Surrogate-model predictions for known or invented materials (not simulated directly):

Formula & Symmetry & Method & Result \\
\hline
MgFe$_8$GePd$_5$Pt$_5$ & P4/mmm, No. 123 & ML-DFT (r2SCAN) & real dielectric function ε$_1$(633 nm) -4.3 \\
Mo2OF8 & P1 & ML-r²SCAN+U+rVV10 & ZPE 59.2 meV per atom \\
Ca4P2Se & Fd-3m & ML-r²SCAN+rVV10 & predicted volume deformation potential of the band gap a$_V$ 0.22 eV \\
Ca3P14 & P21/c & ML-r²SCAN+rVV10 and r²SCAN & ⟨ħω_LO⟩ 19.4 meV \\